Estimates, from a fitted model

For each compound: ML-estimated static dielectric constant; ML-estimated high-frequency dielectric constant
NaMn2O5 is 11.3, 4.97
Se3Ga is 12.4, 7.9
FeSc(BO3)2 is 13.3, 3.96
Ca3CuTi5O14 is 62, 4.90
YSrAsO is 18.5, 6.8
Li0.6Na2.4SbB0.059O4.089 is 10.2, 2.92
Sr3MnNb2O9 is 40.5, 4.54
Rb2P6PbS2O23 is 10.2, 2.64
CsPrNb2O7 is 69, 4.36
NdIO is 12.2, 4.62
Ca2Eu3Zn10P10 is 18.2, 10.8
KAgMoS4 [Fd-3m] is 10.1, 5.7
SrAlB3S7 is 10.5, 5.1
Ti0.95Si0.05BrN is 22.8, 6.9
Cr3ZnI2H6O6 is 7.1, 3.60
HoInO3 is 12.3, 3.76
Sr1.95Ca0.05YTaCe0.016O6.032 is 25.1, 3.98
Sr2Yb0.92Al0.08TaCe0.018O6.036 is 26.2, 3.86
Mg0.6Cu0.4Nb2O6 is 26.2, 5.1
Al0.36Fe2.41S0.3O3.7 is 12.1, 4.33
Ba3HoNb3O12 is 40.0, 4.41